Machine-learning estimates, not calculations

surrogate r2SCAN+rVV10 predicts that the tetragonal ZrH₂ (101)/tetragonal AgGaTe₂ (110) interface (remark: this method failed a lab check: work of separation) has a W_sep of 1.09 J m⁻². surrogate r2SCAN+rVV10 gives the tetragonal TiAl₃ (112)/4H SiC (112̄0) interface (remark: this method failed a lab check: work of separation) a W_sep of 2.98 J m⁻². surrogate r2SCAN+rVV10 predicts that the cubic VH₂ (110)/cubic SrMg (100) interface has a W_sep of 2.05 J m⁻². surrogate r2SCAN+rVV10 gives Pnma ZrGe(001) on Fm-3m Tl2PtCl6(111) (remark: this method failed a lab check: work of separation) a W_sep of 1.22 J m⁻². surrogate r2SCAN+rVV10 predicts that the tetragonal V₃B₂ (110)/hexagonal AlB₂ (0001) interface has a W_sep of 5.88 J m⁻². surrogate r2SCAN+rVV10 gives the orthorhombic Ni₂Si (001)/trigonal ZrS₂ (0001) interface (remark: this method failed a lab check: work of separation) a W_sep of 1.07 J m⁻². surrogate r2SCAN+rVV10 predicts that the cubic TiIr₃ (110)/rhombohedral NaInS₂ (101̄4) interface (remark: this method failed a lab check: work of separation) has a W_sep of 2.06 J m⁻². surrogate r2SCAN+rVV10 predicts that the hexagonal SrAg₅ (0001)/rhombohedral MoB₂ (101̄1) interface has a W_sep of 2.42 J m⁻². surrogate r2SCAN+rVV10 gives the tetragonal Zr₃Ge (100)/tetragonal Zn₃P₂ (001) interface (remark: this method failed a lab check: work of separation) a W_sep of 2.78 J m⁻². surrogate r2SCAN+rVV10 gives R-3m SrSn2As2(0001) on Fm-3m Rh(111) a W_sep of 2.18 J m⁻². surrogate r2SCAN+rVV10 gives P6222 TaGe2(10-10) on Fm-3m LaS(100) a W_sep of 1.85 J m⁻². surrogate r2SCAN+rVV10 gives Pm-3m HoMg(100) on Fm-3m Pt(111) a W_sep of 4.75 J m⁻². surrogate r2SCAN+rVV10 predicts that the cubic HfRu (110)/cubic ScN (100) interface (remark: this method failed a lab check: work of separation) has a W_sep of 2.17 J m⁻². surrogate r2SCAN+rVV10 gives P63/mmc Dy(0001) on I4/mmm HfH2(101) a W_sep of 2.32 J m⁻². surrogate r2SCAN+rVV10 gives a Pb (111)/YAlO₃ (010) (orthorhombic perovskite type) stack (remark: this method failed a lab check: a work of adhesion's change between two substrates) a W_sep of 1.13 J m⁻². surrogate r2SCAN+rVV10 predicts that Pm-3n Nb3Te(111) on Pm-3m LiTl(111) has a W_sep of 2.07 J m⁻².